Q: What does ML-r2SCAN+rVV10 with HSE06 band edges give for the Pd(111)/α-In₂Se₃ monolayer (octahedral In down) contact (remark: this method failed a lab check)?
A: The ΦBn is -0.20 eV.

Task: estimate the ML-r2SCAN+rVV10 result for the Ag(111)/α-In₂Se₃ monolayer (tetrahedral In down) contact.
Answer: ideal work of separation (unrelaxed) 0.55 J/m^2

Q: What does ML-r2SCAN meta-GGA give for a dilute Si solute in Ag in Fm-3m?
A: The enthalpy of solution from the pure element is 0.88 eV.

Q: What does ML-r2SCAN meta-GGA give for a (001) slab of Ti₃Re₂AuGa intermetallic in #107?
A: The r²SCAN adsorption energy of H is -0.47 eV.